Rough figures, taken from calculations and perturbed at random

A single H interstitial as a nearest neighbour of the Hf-on-Y substitution in bixbyite Y2O3 was studied in approximate HSE06, where its charge-conserving binding energy for Hf_Y(+1) + H_i(+1) → Hf_Y–H_i(+2) equals -0.24 eV.
Magnesium in place of one carbon atom next to silicon substituting for carbon in cubic diamond (C) was studied in approximate HSE06, where its +1/0 charge-state transition energy above the VBM equals 0.45 eV.
A nearest-neighbor pair of a Zn_Ga substitution and fluorine at a nitrogen site in wurtzite GaN was studied in approximate HSE06, where its binding energy in the neutral charge state equals 3.73 eV.
Substitutional boron on the silicon sublattice in 3C-SiC (F-43m) was studied in approximate HSE06 (remark: at or just beyond a band edge in HSE06), where its ε(+1/0) − E_V equals -0.06 eV.
The Hf_In-Zr_In complex in bixbyite In2O3 was studied in approximate HSE06, where its defect-pair binding energy for Hf_In(+1) + Zr_In(+1) → Hf_In–Zr_In(+2) equals 0.03 eV.
Li replacing a Ga atom paired with the O vacancy in monoclinic Ga2O3 was studied in approximate HSE06, where its defect-pair binding energy for Li_Ga(-2) + v_O(0) → Li_Ga–v_O(-2) equals 1.01 eV.
Interstitial O with an interstitial H atom as its nearest neighbour in β-Si3N4 was studied in approximate HSE06 (remark: the host may rearrange around O_i(-2)), where its binding energy (attraction positive) for H_i(-1) + O_i(-2) → H_i–O_i(-3) equals -0.34 eV.
Si on La's site next to Sr on La's site in hexagonal La2O3 was studied in approximate HSE06, where its neutral binding energy equals 4.57 eV.
Within approximate HSE06, a complex of B in place of one Si atom and a F_i interstitial in α-quartz SiO2 (remark: B_Si–F_i(0) can rearrange into a lower defect; B_Si–F_i can rearrange into a lower defect; F_i can rearrange into a lower defect) is found to have a neutral-state association energy of 2.17 eV.
Within approximate r2SCAN, the 0 state of diffusing O interstitials in zinc-blende AlAs (remark: The program warned of excitonic_instability at the lowest form or on the highest hop, so an electronic state may not be the lowest) is found to have a hopping barrier for long-range diffusion (in all three dimensions) of 1.17 eV.
Within approximate HSE06, the Mg_Hf-Ta_Hf complex in Hf0.5Zr0.5O2 in hafnia's polar orthorhombic form, with Hf and Zr in alternate (001) planes is found to have a binding energy (positive if they attract) (Mg_Hf(-2) + Ta_Hf(+1) → Mg_Hf–Ta_Hf(-1)) of 0.33 eV.
Within approximate HSE06, F on O's site next to a vacancy of Sn in rutile SnO2 (remark: F_O–v_Sn can rearrange into a lower defect; v_Sn can rearrange into a lower defect) is found to have a defect-pair binding energy for F_O(+1) + v_Sn(-3) → F_O–v_Sn(-2) of 1.98 eV.